However they are worded, all statements below give machine-learned estimates of the named method's results, not calculations or measurements. Some random noise has been added.

Note on the Se-on-Si substitution at the interface that Si(001) forms with amorphous Ga0.9Al0.1O1.5 (remark: an idealized interface; a learned potential made the glass): interfacial segregation energy (energy at the preferred interface site, taking the semiconductor interior as zero) with surrogate r2SCAN is about -1.4 eV.
Next is Ir(001) on Al2O3(100) (β-gallia structure) with N at an areal density of 6.1 nm^-2 trapped beneath the film (remark: not checked against measurements), where surrogate r2SCAN puts the relaxed work of separation at 0.2 J/m2.
System: a complex of an added Nb atom on top of the layer and an added Ta atom on top of the layer at nearest-neighbour separation in monolayer MoSe2; functional: surrogate HSE06; binding energy (neutral pair relative to its separate neutral parts, positive if bound): 1.88 eV.
In surrogate HSE06, the interstitial detachment energy (cost of moving the added interstitial far from the cluster, all species neutral) associated with Si (Fd-3m) containing interstitial Zn attached to the vacancy-centred GaV cluster is 4.6 eV.
The value we adopt for the surrogate r2SCAN interfacial dopant segregation energy of the Mo3Si/Si(111) heterointerface hosting a single Be atom replacing Si (remark: an idealized interface) is -1.7 eV.
The surrogate r2SCAN+rVV10 functional places the relaxed film-substrate work of separation for an interface holding C at a dose of 2.2e14 cm^-2 between Rh(001) and LaScO3(100) (orthorhombic perovskite structure) (remark: this method failed a lab check: a work of adhesion's change between two substrates) at 1.8 J/m².
The surrogate HSE06 data give the defect binding energy (pair and separate parts all uncharged, positive means bound) for an extra H atom between lattice sites and one Ta atom in an interstitial position side by side in Ge as about 1.6 eV.
The predicted pair stabilization energy (energy saved by combining two neutral defects into a neutral complex) for Al occupying one Si site and Re occupying one Si site on neighbouring sites in SiGe, ordered as zinc blende (the real alloy is random), using surrogate HSE06, is 0.4 eV.
The table lists the surrogate r2SCAN dopant segregation energy for a single Mn interstitial at the Si(110) face beneath a layer of Er (hcp) (remark: an idealized interface) as -2.7 eV.
Evaluating the pairing energy (isolated neutral defects minus neutral pair, positive if bound) for a pair of adjacent defects in Sc2O3 comprising a single Cl atom replacing O and the Bi_Sc substitutional defect with surrogate HSE06 gives about 0.7 eV.
The surrogate HSE06 functional places the binding energy (drop in energy from two distant neutral defects to one neutral pair) for the 1NN complex of Ga substituting for Ge with an interstitial F atom in germanium at about 0.75 eV.
Within surrogate r2SCAN, the interfacial segregation energy for Nb at an interstitial site in the interfacial region of ZrPt3/Ge(110) (remark: an idealized interface) comes to -3.1 eV.
Next is the first-neighbour pair formed by the Mn_N substitutional defect and Pt occupying one Si site in orthorhombic Si2N2O, where surrogate HSE06 puts the pair stabilization energy (energy saved by combining two neutral defects into a neutral complex) at 4.9 eV.
Estimated interface segregation energy for Al at a site normally held by Si sitting between the amorphous Sc0.6La0.4O1.5 film and the Si(001) surface (remark: an idealized interface; a learned potential made the glass) (surrogate r2SCAN): about -1.0 eV.
Evaluating the pairwise binding energy for the first-neighbour pair formed by the Ni-on-Si substitution and Pt on the Si sublattice in SiC (P63mc) (remark: all defects neutral) with surrogate HSE06 gives 1.4 eV.
For reference, the surrogate r2SCAN work of adhesion (energy per area to part the interface into relaxed surfaces, leaving the impurity where the energy is lower) for the Nb(110)-on-lithium niobate-type LiTaO3(10-10) interface carrying N at an areal density of 10.7 nm^-2 (remark: not checked against measurements) is 1.5 J/m2.
This section concerns Mo on the Ca sublattice and S occupying one F site on neighbouring sites in fluorite CaF2, whose pair stabilization energy (energy saved by combining two neutral defects into a neutral complex) in surrogate HSE06 is 6.69 eV.
